About these data: all values are estimated by a machine-learned model of the named method and are neither calculated nor measured. Some random noise has been added.

Based on ML-r²SCAN, the segregation energy per dopant atom for an interstitial Cr atom at the boundary between germanium (100) and a film of magnesium (remark: an idealized interface) is estimated at -1.9 eV.
Checked the ML-r²SCAN relaxed separation energy per unit area for silver (001) on tantalum nitride (10-10) (tungsten carbide structure) with an amount of B equivalent to 1.09 ML between them (remark: not checked against measurements) and got 1.2 J/m^2.
Note on the Ni<sub>i</sub>-Pd<sub>Ge</sub> associate in zinc-blende Si<sub>0.5</sub>Ge<sub>0.5</sub> (long-range-ordered alloy): association energy (energy cost of separating the pair) for neutral defects with ML-HSE is 1.78 eV.
ML-HSE puts the complex binding energy (neutral defects, isolated defects minus complex) for a Pt–B defect pair (PtGe–BSi) in zinc-blende Si0.5Ge0.5 (ordered alloy structure) at -0.2 eV.
For Te on O's site next to interstitial Fe in theta-Al2O3 (C2/m), ML-HSE gives the binding energy (positive if they attract) (between neutral defects) as 0.2 eV.
As for strontium fluoride (110) (fluorite type) covered first with Si at an areal density of 4.3 nm^-2 and then with aluminum (111) (remark: not checked against measurements), the impurity-modified work of separation with ML-r²SCAN comes out at 0.3 J/m^2.
Using ML-r²SCAN, we find that the segregation energy (negative when the best interface site is more stable than a site inside the semiconductor) for the C_i defect at the palladium silicide/SiGe (110) interface (remark: an idealized interface) is -2.6 eV.
The table lists the ML-HSE attachment energy (one extra neutral interstitial joining a neutral cluster, positive if bound) for a single Fe interstitial trapped by a vacant site bordered by three P in substitutional positions in Ge as 4.2 eV.
ML-HSE puts the incremental binding energy (separate cluster and interstitial minus the combined complex, all neutral) for the complex formed when interstitial Au joins a vacancy with three N on neighbouring lattice sites in α-Ge at 3.26 eV.
Property: binding energy (> 0 is attractive) for neutral pair from neutral constituents; system: a pair made of silicon on the nitrogen site and a sodium interstitial defect (Si$_\text{N}$–Na$_\text{i}$) in wurtzite AlN (P6$_3$mc, hexagonal); ML-HSE value: 3.9 eV.
Result for the ruthenium aluminide (110)/molybdenum monoboride (112) (α-MoB type) boundary decorated with O at 1/3 monolayer coverage (remark: not checked against measurements), ML-r²SCAN level, relaxed work of separation (cost per unit area of detaching the film, with the impurity on the more favourable face): 2.66 J/m^2.
We report the ML-r²SCAN relaxed work of separation for indium (101) on TiO2-terminated strontium titanate (001) (cubic perovskite type) with S impurities at 1.1e15 cm⁻² trapped beneath the film (remark: not checked against measurements) as 0.4 J/m^2.
Method: ML-HSE; property: interstitial binding energy (relative to the existing neutral cluster and a distant neutral interstitial, positive if bound); structure: interstitial N bound to a vacancy decorated with one S on adjacent substitutional sites in diamond cubic silicon; value: 4.3 eV.
For As on Ge's site next to interstitial N in rutile GeO2 (P42/mnm), the ML-HSE binding energy (positive if they attract) (between neutral defects) is 2.12 eV.
The ML-r²SCAN number for the work of separation (relaxed separated slabs minus the joined interface, per unit area, with the impurity on its preferred side) of a layer of silver (001) on a substrate of scandium oxide (110) (bixbyite type) with H at 1/4 monolayer coverage sandwiched between them (remark: not checked against measurements) is 0.6 J/m^2.
Here the impurity-modified work of separation for the vanadium (110)/tellurium dioxide (101) (paratellurite type) junction incorporating a sheet density of 8.1e14 Cl atoms per cm² (remark: this method failed a lab check: a work of adhesion's change between two substrates) is given by ML-r2SCAN+rVV10 as 1.9 J/m^2.
ML-HSE predicts the binding energy of the complex (> 0 is attractive) for neutral defects for the fluorine interstitial complexed with the gold interstitial (F_i–Au_i) in o-HfO2 (Pca2_1, no. 29) to be 2.0 eV.
In ML-r2SCAN+rVV10, the interfacial work of separation (both surfaces relaxed, impurity retained by the one that binds it more strongly) associated with the interface between lead (111) and Sr-terminated SrVO3 (001) (cubic perovskite type) containing F at 4.1 atoms per nm² (remark: this method has passed no lab check, and failed one on pairs that react) is about 0.5 J/m^2.
